These calculated values have been blurred a little, so none is exact

## HfO2 (Pca21), vacancy of O next to interstitial H
approximate HSE06 results
association energy ((v<sub>O</sub>-H<sub>i</sub>)<sup>3+</sup> formed from v<sub>O</sub><sup>2+</sup> + H<sub>i</sub><sup>1+</sup>, energy cost of separating the pair): -0.19 eV

## 4H-SiC (P6<sub>3</sub>mc), pair made of a carbon vacancy defect and a boron substitutional on silicon (VC–BSi)
approximate HSE06 results
association energy ((B<sub>Si</sub>-v<sub>C</sub>)<sup>1-</sup> formed from B<sub>Si</sub><sup>1-</sup> + v<sub>C</sub><sup>0</sup>, energy cost of separating the pair): 0.68 eV

## monoclinic ZrO2 (P21/c), Hf on Zr's site next to a vacancy of O
approximate HSE06 results
association energy (Fermi level at the host's own trapped hole's level, energy cost of separating the pair): 0.21 eV

## ordered Hf<sub>0.5</sub>Zr<sub>0.5</sub>O<sub>2</sub> (Pc), pair made of an oxygen vacancy defect and a scandium substitutional on hafnium (VO–ScHf), chemically ordered alloy
approximate HSE06 results
remark: the host may rearrange around Sc_Hf(+1)
association energy (Fermi level at the host's own trapped hole's level, energy cost of separating the pair): 0.35 eV

## diamond cubic Si, pair made of a nickel interstitial defect and gallium at a substitutional site (Ni<sub>i</sub>–Ga<sub>Si</sub>)
approximate HSE06 results
association energy ((Ga<sub>Si</sub>-Ni<sub>i</sub>)<sup>0</sup> formed from Ga<sub>Si</sub><sup>1-</sup> + Ni<sub>i</sub><sup>0</sup> + h⁺, energy cost of separating the pair): 0.97 eV